ML estimates for materials that may not exist

Crystal & Symmetry & Functional & Remark & Result \\
\hline
InGe$_{2}$Bi & #122 & ML-HSE06 hybrid DFT & - & estimated band gap 0.00 eV \\
Sr$_{4}$As$_{2}$Te & #122 & ML-r2SCAN+rVV10 & - & mean electron effective mass 0.75 electron masses \\
Au(111)/Pd$_{2}$Si(10−11) interface & - & ML-r2SCAN+rVV10 & this method failed a lab check & work of separation 2.29 J/m² \\
GaCo2B3O9 & P1 & ML-r2SCAN meta-GGA & - & electronic permittivity by r2SCAN 5.30 \\
LiSrCaAlSbSe2 & R-3m & ML-SCAN & - & formation energy -1.51 eV per atom \\
Nb/diamond(110) interface & - & ML-r2SCAN with HSE06 band edges & this method failed a lab check & electron barrier 4.41 eV \\
SrLaAlSi & #115 & ML-r2SCAN+rVV10 & - & bulk modulus 46.6 GPa \\
junction between BiScO$_{3}$ and Ba$_{x}$Pb$_{1-x}$SnO$_{3}$ (x = 0.5), pseudomorphic on PbSnO$_{3}$(001) & - & an ML model of a dielectric-dependent hybrid + SOC & this method failed a lab check & hole barrier from the first layer into the second 0.73 eV \\